Predictions of a model fitted to DFT:

Task: estimate the ML-r2SCAN result for Au6 O36 Sc1 Sm1 Y16 [Cm].
Answer: compression modulus 148 GPa

Task: estimate the ML-r2SCAN result for Au2 Ga5 Ir1 [I4/mmm].
Answer: compression modulus 120 GPa

Q: What does ML-r2SCAN give for FePd5Mg4 [P4/mmm]?
A: The compression modulus is 118 GPa.

Task: estimate the ML-r2SCAN result for SrHf2O5 [P1].
Answer: compression modulus 140 GPa

Task: estimate the ML-r2SCAN+rVV10 result for C17H11Cl2CuN3 [P-1].
Answer: compression modulus 15.1 GPa

Task: estimate the ML-r2SCAN+rVV10 result for Li2 Rh3 Sn1 [P3̄m1].
Answer: compression modulus 143 GPa

Task: estimate the ML-r2SCAN+rVV10 result for Be1 P4 Se8 Zn13 [P42₁2].
Answer: compression modulus 72 GPa

Task: estimate the ML-r2SCAN+rVV10 result for dimer-phase Cs₃Sb₂I₉.
Answer: compression modulus 12.6 GPa